Surrogate-model predictions

At the estimated r²SCAN+rVV10 level, cubic Ir(100) on cubic ScSb(100) shows a work of separation of 3.4 J/m².
At the estimated r²SCAN+rVV10 level, the Fe(110)/Sn-ended orthorhombic perovskite-structured SrSnO3(010) interface (remark: this method failed a lab check: a work of adhesion's change between two substrates) shows a work of separation of 2.5 J/m².
At the estimated r²SCAN+rVV10 level, cubic SrPd2(100) on fcc Pt(111) shows a work of separation of 3 J/m².
According to estimated r²SCAN+rVV10, I-42d CuGaS2(101) on P42/mnm ZnF2(100) has a work of separation of 0.9 J/m².
At the estimated r²SCAN+rVV10 level, fcc Al(110) on tetragonal WSi2(001) shows a work of separation of 2.5 J/m².
At the estimated r²SCAN+rVV10 level, δ-UO3(100) on cubic NaBr(100) shows a work of separation of 0.4 J/m².
At the estimated r²SCAN+rVV10 level, tetragonal Si3Ge(112) [diamond structure (110)] on cubic Cu3TaS4(110) shows a work of separation of 1.2 J/m².
At the estimated r²SCAN+rVV10 level, cubic BeS(110) on orthorhombic SrHfO3(001) shows a work of separation of 1.9 J/m².
According to estimated r²SCAN+rVV10, orthorhombic Y4C5(010) on rhombohedral RbTmS2(10-14) (remark: this method failed a lab check: work of separation) has a work of separation of 1.2 J/m².
At the estimated r²SCAN+rVV10 level, L21 Co2FeAl(110) on orthorhombic SrSnO3(001) (remark: this method failed a lab check: work of separation) shows a work of separation of 2.2 J/m².
According to estimated r²SCAN+rVV10, tetragonal Zr2Si(211) on fcc Pd(111) has a work of separation of 4.6 J/m².
According to estimated r²SCAN+rVV10, monoclinic Zn3Mo2O9(001) on tetragonal CdAs2(100) has a work of separation of 0.5 J/m².
According to estimated r²SCAN+rVV10, hcp Tl(0001) on orthorhombic Sr3P4(010) (remark: this method failed a lab check: work of separation) has a work of separation of 0.7 J/m².
At the estimated r²SCAN+rVV10 level, the Na(110)/TiSi-ended Mn5Si3-structured Ti5Si3(10−11) interface (remark: this method has passed no lab check, and failed one on pairs that react) shows a work of separation of 1.2 J/m².
According to estimated r²SCAN+rVV10, cubic PdCu3(100) on cubic Nb3Sn(110) has a work of separation of 4 J/m².
According to estimated r²SCAN+rVV10, orthorhombic HfTe5(021) on orthorhombic Y3Ge4(001) has a work of separation of 1.3 J/m².